formula & symmetry & functional & remark & result \\
\hline
amorphous Al52Ir48 oxide & - & ML-r2SCAN+rVV10 & a learned potential made the glass & mass per unit volume 6.20 g/cc \\
4H-SiC channel with a Ba0.9La0.1O1.05 dielectric & - & ML-r2SCAN with hybrid band edges & a learned potential made the glass; this method failed a lab check & Ec(Ba0.9La0.1O1.05) - Ec(4H-SiC) -0.54 eV \\
sodium chloride (110) (rock salt structure) covered by osmium(0001) & - & ML-r2SCAN+rVV10 with HSE06 band edges & - & n-SBH 2.84 eV \\
amorphous N52Si48 oxynitride with 41% N & - & ML-r²SCAN & a learned potential made the glass & static relative permittivity εr 7.6 \\
tetragonal Lu1 Pt5 Si1 & #123 & ML-r²SCAN & - & ωp 4.41 eV \\
amorphous Si87Sr7B6 oxynitride with 22% N & - & ML-r²SCAN & a learned potential made the glass & static relative permittivity εr 5.43 \\
orthorhombic Cs2 Hf1 Te3 & #63 & ML-r2SCAN+rVV10 & - & estimated band gap 1.07 eV \\
lead selenide (110) with a TaMoN(001) overlayer & - & ML-r2SCAN+rVV10 with HSE06 band edges & this method failed a lab check & n-SBH -0.57 eV \\